Bi2SbTm (P4/mmm) by ML-r2SCAN+rVV10 => electronic density of states N(E_F) with SO coupling 0.535 per eV per atom
CoMg2NiSc2 (I-42d) by ML-r²SCAN => electronic density of states N(E_F) with SO coupling 0.565 per eV per atom
Ba45Ni15Sn16Zn4 (P1) by ML-r²SCAN => electronic density of states N(E_F) with SO coupling 0.418 per eV per atom
NiPt8 (I4/mmm) by ML-r²SCAN => electronic density of states N(E_F) with SO coupling 1.15 per eV per atom
C10O2Ta2Zr9 (P-3m1) by ML-r²SCAN => electronic density of states N(E_F) with SO coupling 0.184 per eV per atom
HfTaZr (Imma) by ML-r²SCAN => electronic density of states N(E_F) with SO coupling 1.46 per eV per atom
ScMg2 (P4/nmm) by ML-r²SCAN => electronic density of states N(E_F) with SO coupling 0.628 per eV per atom
Ca2Pd4PtSn3 (P-4m2) by ML-r²SCAN => electronic density of states N(E_F) with SO coupling 0.516 per eV per atom
YbTh(NO3)2 (P-1) by ML-r²SCAN => electronic density of states N(E_F) with SO coupling 0.68 per eV per atom
Ag3NiTi8 (P4/mmm) by ML-r²SCAN => electronic density of states N(E_F) with SO coupling 0.537 per eV per atom
GeLaPd2Ti (I-4m2) by ML-r²SCAN => electronic density of states N(E_F) with SO coupling 0.70 per eV per atom
V2Fe3Pt3 (Pmmm) by ML-r²SCAN => electronic density of states N(E_F) with SO coupling 0.545 per eV per atom